Compound & Space group & Theory & Cohesive energy [eV/atom] \\
\hline
CaPd$_{2}$Al$_{3}$ & #191 & ML-DFT-r2SCAN & 4.3 \\